formula; space group; case; functional; remark; result
Pt₃P₄ (platinum phosphide); Pca2₁, orthorhombic; Pt–P antisite pair, charge: 0; ML-DFT (r2SCAN); -; ΔE for site exchange of a nearby atom pair 3.05 eV
GaN–amorphous Y₀.₆Al₀.₄O₁.₅ interface; -; -; ML-r²SCAN with hybrid band edges; "a learned potential made the glass; this method failed a lab check"; CBO (barrier for electrons) 1.79 eV
Cd₂MgTe₂S; Cmc2₁, orthorhombic; -; ML-r²SCAN and r²SCAN+rVV10; -; ε(0) 9.0
Cs₃Pt₂O₄ (cesium platinum oxide); Cmcm, orthorhombic; Cs–Pt antisite pair, charge: 0; ML-DFT (r2SCAN); -; ΔE for site exchange of a nearby atom pair 3.61 eV
intermetallic ZrVCo₂; Fm3̄m, cubic; (111) slab; ML-DFT (r2SCAN); -; surface energy 2.28 J/m2
TiB₂/c-BN(001); -; -; ML-r²SCAN with HSE06 band edges; this method failed a lab check; Schottky barrier height for electrons 2.59 eV
Bi₂Te₃ monolayer/Rh(111); -; -; ML-r²SCAN+rVV10; -; unrelaxed W_sep 1.89 J/m2
PtTe₂ monolayer/ZrSiSe; -; -; ML-r²SCAN+rVV10 with HSE06 band edges; this method failed a lab check; Schottky barrier height for electrons 0.92 eV
Ag₂InAlGe₂Te₈; I4̄, tetragonal; -; ML-hybrid DFT (HSE06); -; high-frequency dielectric constant 9.5
ThCd8Si3Sn4P16; P2; -; ML-HSEsol; -; high-frequency dielectric constant 9.9
iridium (Ir); Fm3̄m, cubic; Sb in dilute solid solution; ML-DFT (r2SCAN); -; impurity solution energy relative to its pure element 1.31 eV
NiSrAs₂P₂O₁₂; Cc, monoclinic; (101) slab; ML-r²SCAN+U; -; surface energy 0.86 J/m2
magnesium tellurite (MgTeO₃); Pnma, orthorhombic; (001) slab; ML-DFT (r2SCAN); -; ionization energy 5.98 eV
intermetallic Cu₅Au₄Al; P1̄, triclinic; (001) slab; ML-DFT (r2SCAN); -; work function φ 4.82 eV
C₁₆H₁₄CoSi₄O₂S₂; P1̄, triclinic; -; ML-r²SCAN+rVV10; -; E_form -0.23 eV per atom
Sc3Si5 on GaN(0001); -; -; ML-r²SCAN with HSE06 band edges; this method failed a lab check; Schottky barrier height for electrons 0.73 eV
glassy ZrWOx (Zr:W = 62:38); -; -; ML-r²SCAN with HSE06's shift; "a learned potential made the glass; this method failed a lab check"; estimated Tauc band gap 4.19 eV
Fm3̄m MgS(100)/Pa3̄ RuS₂(100); -; -; ML-r²SCAN+rVV10 with HSE06 band edges; -; valence-band edge of MgS above that of RuS₂ -0.65 eV
amorphous Ga35Se42Te23; -; -; ML-r²SCAN+D3; a learned potential made the glass; formation energy -0.40 eV per atom
intermetallic Y₂Mg₇Sn₁₅Rh₂; Pc, monoclinic; -; ML-DFT (r2SCAN); -; ħω_p 3.30 eV
CaGaTi₂O₆ (calcium gallium titanium oxide); P4₂mc, tetragonal; -; ML-r²SCAN+U and HSE06; -; ε(0) 43.6
strontium metaniobate (SrNb₂O₆); C222₁, orthorhombic; O vacancy hopping, ion charge: -2, path: the easiest; ML-HSE06 on a learned potential's paths; -; migration barrier E_m 0.87 eV
Rb₂CaF₄ (rubidium calcium fluoride); I4/mmm, tetragonal; (103) slab, from the bulk band edges; ML-DFT (r2SCAN); -; ionization energy 7.26 eV
ZrRh3 on ZnO(0001); -; -; ML-DFT (r2SCAN); -; interface energy E_int -0.86 J/m2